amorphous Sb17Ga5Te78 was studied in ML-r²SCAN+D3 (remark: a learned potential made the glass), where its formation energy equals 0.02 eV/atom.

amorphous 82.1HfO2·12.6TiO2·5.3Bi2O3 was studied in ML-r²SCAN with HSE06's shift (remark: a learned potential made the glass; this method failed a lab check), where its estimated Tauc band gap equals 4.20 eV.

Within ML-r²SCAN on a learned potential's paths, P migration by the vacancy mechanism in Au2GeP2 in C2/m (path: the easiest) is found to have a diffusion energy barrier of 0.92 eV.

Re(0001)/ML phosphorene was studied in ML-r²SCAN+rVV10 with HSE06 band edges (remark: this method failed a lab check), where its barrier height Φ_Bn equals 0.54 eV.

Y2Zn3Ru5 in Ibam, no. 72 was studied in ML-DFT-r2SCAN, where its plasma frequency equals 2.61 eV.

Within ML-r²SCAN+rVV10, C7H3FIN in P-1, no. 2 is found to have an incompressibility of 12.0 GPa.

Within ML-r²SCAN+rVV10, a-Ta29In16Te55 (remark: a learned potential made the glass) is found to have a formation energy of -0.23 eV/atom.

Within ML-DFT-r2SCAN, K3RbAg4Te4 in Pbam, no. 55 is found to have a formation energy of -0.76 eV/atom.

CaGe2O2N2 in R3c, no. 161 was studied in ML-DFT-r2SCAN, where its average linear thermal expansion coefficient at 300 K equals 5.2 ×10⁻⁶ K⁻¹.

The (010) facet of Pm3Be6Cu2Bi5 in P-1, no. 2 was studied in ML-DFT-r2SCAN, where its vacuum work function equals 3.89 eV.

Within ML-DFT-r2SCAN, a neutral missing P atom in magnesium metaphosphate (MgP2O6) in C2/c, no. 15 (P-rich) is found to have a ΔE_f of 11.52 eV.

Within ML-DFT-r2SCAN, LaMg2Ga2 in I4/mmm is found to have a plasma frequency of 4.00 eV.